However they are worded, all statements below give machine-learned estimates of the named method's results, not calculations or measurements. Some random noise has been added.

In the case of the F_i defect at the Hf$_3$Ge$_2$ (U3Si2 type)/Si(001) interface (remark: an idealized interface), the best-site segregation energy from surrogate r2SCAN meta-GGA is -2.1 eV.
With the surrogate r2SCAN meta-GGA functional, the interfacial segregation energy for substitutional silicon on the Ge site at the plane of contact between Sc$_5$Pb$_3$ (relaxed from COD 2310215) and Ge(001) (remark: an idealized interface) works out to about 0.0 eV.
In the case of nitrogen substituting for Si at the interface between LaSn$_3$ and Si(110) (remark: an idealized interface), the segregation energy (energy change on moving the dopant from inside the semiconductor to its most stable interface site) from surrogate r2SCAN meta-GGA is -3.83 eV.
With surrogate r2SCAN meta-GGA, the segregation energy (minimum dopant energy over interface sites minus its energy within the semiconductor) for an interstitial scandium atom placed at the HfGe-on-Si(110) interface (remark: an idealized interface) is -2.9 eV.
Using surrogate r2SCAN meta-GGA, we find that the interfacial segregation energy for the nickel interstitial at the junction of HfN and Si(111) (remark: an idealized interface) is about -1.3 eV.
The bulk-to-interface segregation energy obtained with surrogate r2SCAN meta-GGA for the CuAl/Si(001) heterointerface hosting one zinc atom in an interstitial position (remark: an idealized interface) is about -2.4 eV.
In the surrogate r2SCAN meta-GGA description of beryllium at a site normally held by Ge at the interface of Ge(001) with an overlayer of Al$_{0.8}$Y$_{0.2}$O$_{1.5}$ (remark: an idealized interface; a learned potential made the glass), the solute segregation energy (energy with the dopant at its preferred interface site less that with it in the semiconductor) is about -2.95 eV.
This section concerns substitutional tin where Sb meets SiGe(001) (remark: an idealized interface), whose segregation energy (best interface site versus semiconductor bulk, negative values favour pile-up) in surrogate r2SCAN meta-GGA is -0.4 eV.
Within surrogate r2SCAN meta-GGA, the segregation energy (minimum dopant energy over interface sites minus its energy within the semiconductor) for the Y$_{0.8}$Al$_{0.2}$O$_{1.5}$/Si(001) heterointerface hosting one hafnium atom in an interstitial position (remark: an idealized interface; a learned potential made the glass) comes to -2.8 eV.
When a single zinc interstitial at the VIr (relaxed from COD 2310206)/Si(111) interface (remark: an idealized interface) is treated with surrogate r2SCAN meta-GGA, the interface segregation energy is about -2.3 eV.
Note that the surrogate r2SCAN meta-GGA dopant segregation energy (best interface site relative to the semiconductor interior, negative if the interface is preferred) for indium on the Si sublattice sitting between the Y film and the SiGe(001) surface (remark: an idealized interface) is -1.02 eV.
For beryllium at a site normally held by Si at the interface that SiGe(001) forms with V$_5$Si$_3$ (remark: an idealized interface), we find the surrogate r2SCAN meta-GGA bulk-to-interface segregation energy to be about -0.8 eV.
Surrogate r2SCAN meta-GGA | one bismuth atom in place of a host Si atom at the junction of Mn$_5$Ge$_3$ (Mn5Si3 type) and SiGe(110) (remark: an idealized interface) | segregation energy (dopant energy at the best interface site minus that inside the semiconductor) | about -1.2 eV
